Estimates for ideal, clean interfaces

1. Sc(0001) on ZrO2(001) (baddeleyite structure): surrogate r2SCAN+rVV10 (remark: this method failed a lab check: a work of adhesion's change between two substrates) work of separation 2.68 J m⁻²
2. CaMg2N2(0001) [P-3m1] with a Cd(0001) [P63/mmc] overlayer: surrogate r2SCAN+rVV10 (remark: this method failed a lab check: work of separation) work of separation 0.81 J m⁻²
3. LaCu2(10-10) [P6/mmm] with a V2GaC(0001) [P63/mmc] overlayer: surrogate r2SCAN+rVV10 work of separation 3.4 J m⁻²
4. LaYO3(110) [Pnma] with an Ac(110) [Fm-3m] overlayer: surrogate r2SCAN+rVV10 (remark: this method failed a lab check: work of separation) work of separation 1.28 J m⁻²
5. BaZnO2(10-12) [P3121] with a Ga2O3(100) [C2/m] overlayer: surrogate r2SCAN+rVV10 work of separation 1.04 J m⁻²
6. CoSi2(111) [Fm-3m] with a Mo(100) [Im-3m] overlayer: surrogate r2SCAN+rVV10 work of separation 4.6 J m⁻²
7. Te(10-10) [P3121] with a Ta2N(11-2-1) [P-31m] overlayer: surrogate r2SCAN+rVV10 (remark: this method failed a lab check: work of separation) work of separation 2.59 J m⁻²
8. NbTe4(111) [P4/mcc] with a LaRh2(111) [Fd-3m] overlayer: surrogate r2SCAN+rVV10 work of separation 2.3 J m⁻²
9. SrMg2Bi2(10-11) [P-3m1] with a Mo2GaC(10-12) [P63/mmc] overlayer: surrogate r2SCAN+rVV10 (remark: this method failed a lab check: work of separation) work of separation 1.49 J m⁻²
10. BaAu2P4(001) [Fddd] with a PtSn(10-10) [P63/mmc] overlayer: surrogate r2SCAN+rVV10 (remark: this method failed a lab check: work of separation) work of separation 1.42 J m⁻²
11. Ni(111) [Fm-3m] with a NdMg2(111) [Fd-3m] overlayer: surrogate r2SCAN+rVV10 work of separation 3.19 J m⁻²
12. Pm-3n Mo3Si(100) on Fm-3m Ir2P(111): surrogate r2SCAN+rVV10 work of separation 4.64 J m⁻²
13. RbHgF3(110) [Pm-3m] with an Au(100) [Fm-3m] overlayer: surrogate r2SCAN+rVV10 (remark: this method failed a lab check: work of separation) work of separation 0.97 J m⁻²
14. KBr(100) [Fm-3m] with a LuMg(100) [Pm-3m] overlayer: surrogate r2SCAN+rVV10 (remark: this method failed a lab check: work of separation) work of separation 0.35 J m⁻²
15. Nb3Pt(111) [Pm-3n] with a Rh(111) [Fm-3m] overlayer: surrogate r2SCAN+rVV10 work of separation 5.11 J m⁻²
16. PtCoO2(0001) [R-3m] with a ZrMo2(100) [Fd-3m] overlayer: surrogate r2SCAN+rVV10 work of separation 6.41 J m⁻²
17. Mo(110) on top of ScN(001) (rock salt structure): surrogate r2SCAN+rVV10 (remark: this method failed its lab check) work of separation 2.19 J m⁻²
18. W(110) on top of Ga-terminated Ti2GaC(0001) (211 MAX structure): surrogate r2SCAN+rVV10 (remark: this method has passed no lab check, and failed one on pairs that react) work of separation 4.51 J m⁻²
19. KBr(110) [Fm-3m] with a ZnSnSb2(110) [I-42d] overlayer: surrogate r2SCAN+rVV10 work of separation 0.45 J m⁻²
20. InN(11-20) [P63mc] with a Ba2CaWO6(110) [I4/m] overlayer: surrogate r2SCAN+rVV10 work of separation 1.87 J m⁻²
21. R-3m PtTe(0001) on P63/mmc Ti3AlC2(0001): surrogate r2SCAN+rVV10 work of separation 2.67 J m⁻²
22. Cr(111) [Im-3m] with a CoSi2(111) [Fm-3m] overlayer: surrogate r2SCAN+rVV10 work of separation 4.07 J m⁻²
23. FeSe2(101) [Pnnm] with a LaOF(001) [P4/nmm] overlayer: surrogate r2SCAN+rVV10 work of separation 1.08 J m⁻²
24. Au(100) [Fm-3m] with a NiAs(10-11) [P63/mmc] overlayer: surrogate r2SCAN+rVV10 work of separation 2.22 J m⁻²
25. CdS(110) [F-43m] with a ScB12(110) [Fm-3m] overlayer: surrogate r2SCAN+rVV10 (remark: this method failed a lab check: work of separation) work of separation 1.6 J m⁻²
26. V2AlC(0001) [P63/mmc] with a MoO2(101) [P42/mnm] overlayer: surrogate r2SCAN+rVV10 work of separation 4.13 J m⁻²
27. WS2(0001) [P63/mmc] with a La(111) [Fm-3m] overlayer: surrogate r2SCAN+rVV10 (remark: this method failed a lab check: work of separation) work of separation 1.28 J m⁻²
28. WN(0001) [P-6m2] with a NdB6(111) [Pm-3m] overlayer: surrogate r2SCAN+rVV10 work of separation 4.76 J m⁻²
29. Rh(111) [Fm-3m] with a Mo3Ga(111) [Pm-3n] overlayer: surrogate r2SCAN+rVV10 work of separation 5.2 J m⁻²
30. LaMg2(111) [Fd-3m] with a MgAu(111) [Pm-3m] overlayer: surrogate r2SCAN+rVV10 work of separation 2.29 J m⁻²
31. ZrS2(0001) [P-3m1] with a Cu3AsS4(010) [Pmn21] overlayer: surrogate r2SCAN+rVV10 work of separation 0.36 J m⁻²
32. Y2BiO2(001) [I4/mmm] with an Ir3Si4(100) [Pnma] overlayer: surrogate r2SCAN+rVV10 work of separation 2.96 J m⁻²